Rough figures, taken from calculations and perturbed at random.

The E(Si site, interior of Si) − E(main interface site) for substitutional B on Ge or Si sites at the Ge/Si(111) interface (1.95×10¹⁴ per cm²), according to approximate HSE, is 0.54 eV.
Turning to Te replacing As or P at the interface of In0.5Ga0.5P grown on GaAs(001) (1.56×10¹⁴ per cm²), the approximate r²SCAN relative energy ΔE (substituting for As in GaAs atomic layer 7, main interface site = 0) amounts to about -0.05 eV.
Note that the approximate r²SCAN impurity energy on the gallium sublattice in the fifth atomic plane of GaN, referenced to the principal interfacial site for Mg replacing Al or Ga at the interface of AlN grown on GaN(0001) (2.85×10¹⁴ per cm²) is 0.05 eV.
System: substitutional C on Ge or Si sites at the Ge/Si(111) interface (1.95×10¹⁴ per cm²); functional: approximate r²SCAN; substitutional dopant energy in the sixth silicon atomic layer from the interface, referenced to the primary interface site: about 0.0 eV.
Note that the approximate r²SCAN dopant energy on the Al lattice site in the second Al0.25Ga0.75As atomic layer from the interface, relative to the primary interface site for Be replacing Al or Ga at the interface of Al0.25Ga0.75As grown on GaAs(001) (1.56×10¹⁴ per cm²) is about 0.04 eV.
When bismuth substituted for nitrogen at the interface of AlN grown on GaN(0001) (2.85×10¹⁴ per cm²) is treated with approximate r²SCAN, the dopant energy on the N lattice site in the second GaN atomic layer from the interface, relative to the primary interface site is 0.02 eV.
Property: energy for Ga-site substitution in the GaN interior with respect to the main interfacial site; system: Zn in place of Al or Ga at the interface of Al0.25Ga0.75N on GaN(0001) (2.85×10¹⁴ per cm²); approximate HSE value: 0.06 eV.
For a system consisting of Al in place of Ga or In at the interface of In0.25Ga0.75N on GaN(0001) (2.85×10¹⁴ per cm²), the approximate HSE energy for Ga-site substitution in the GaN interior with respect to the main interfacial site is about 0.2 eV.
The dopant energy on the Ge lattice site in the second Si0.75Ge0.25 atomic layer from the interface, relative to the primary interface site obtained with approximate r²SCAN for the Si0.75Ge0.25/Si(110) heterojunction with In on an interfacial Ge or Si site (1.19×10¹⁴ per cm²) (remark: the alloy is an ordered stand-in) is 0.0 eV.
Next is Be replacing Al or Ga at the interface of Al0.5Ga0.5As grown on GaAs(001) (1.56×10¹⁴ per cm²), where approximate r²SCAN puts the ΔE vs. main interface site (Al site, Al0.5Ga0.5As atomic layer 1) at 0.09 eV.
For the dopant energy on the Si lattice site in the second Si atomic layer from the interface, relative to the primary interface site for the Si0.5Ge0.5/Si(001) heterojunction with P on an interfacial Ge or Si site (1.69×10¹⁴ per cm²) (remark: the alloy is an ordered stand-in), the approximate HSE value is 0.05 eV.
Here the relative energy E_rel on a lattice site in the 1st atomic plane of Si (main interface site taken as zero) for substitutional P on Ge or Si sites at the Ge/Si(110) interface (1.59×10¹⁴ per cm²) is given by approximate r²SCAN as 0.1 eV.
Estimated dopant energy on the As lattice site in the second In0.5Al0.5As atomic layer from the interface, relative to the primary interface site for phosphorus substituted for arsenic at the interface of In0.5Al0.5As grown on In0.5Ga0.5As(001) (1.44×10¹⁴ per cm²) (approximate HSE): 0.01 eV.
For In replacing Al or Ga at the interface of AlAs grown on GaAs(001) (1.56×10¹⁴ per cm²), the approximate r²SCAN dopant energy on the Ga lattice site in the second GaAs atomic layer from the interface, relative to the primary interface site is 0.07 eV.
The short answer is that the approximate HSE E(interstitial at interface) − E(main interface site) for interfacial Cl_i in Si0.5Ge0.5/Si(110) (1.19×10¹⁴ per cm²) (remark: the alloy is an ordered stand-in) is 0.04 eV.
In approximate HSE, the energy for Si-site substitution in the third atomic layer of Si with respect to the main interfacial site associated with Sb in place of Ge or Si at the interface of Ge on Si(111) (1.95×10¹⁴ per cm²) is 0.03 eV.
We consider selenium substituted for arsenic at the interface of Al0.25Ga0.75As grown on GaAs(001) (1.56×10¹⁴ per cm²), for which the approximate HSE energy for As-site substitution in the Al0.25Ga0.75As interior with respect to the main interfacial site is about 0.1 eV.
